Machine-learning estimates for known or invented materials (not simulated directly):

ML-HSE06 with spin–orbit coupling predicts that the interface of ZnₓCd₁₋ₓSe (x = 0.1875) with In₀.₈₇₅Al₀.₁₂₅As₀.₁₈₇₅P₀.₈₁₂₅ on a (001) MgSe₀.₉₃₇₅Te₀.₀₆₂₅ substrate (remark: this method failed a lab check) has a valence band offset ΔE_v (positive if lower in In₀.₈₇₅Al₀.₁₂₅As₀.₁₈₇₅P₀.₈₁₂₅) of -0.44 eV.

ML-DFT-r2SCAN gives the dilute limit of Ta doping in β-W a ΔH_sol (elemental solute reference) of -0.14 eV.